Machine-learning estimates, not calculations

| Formula | Functional | Remark | Result |
|---|---|---|---|
| Ti(0001)–N-terminated tungsten carbide-type TaN(10−12) interface | ML-r2SCAN+rVV10 | this method has passed no lab check, and failed one on pairs that react | work of interfacial separation per unit area 4.83 J/m² |
| MoO2(100) [P4_2/mnm] grown on CdS(0001)A [P6_3mc] | ML-r2SCAN+rVV10 | this method failed a lab check: work of separation | interface separation energy 0.81 J/m² |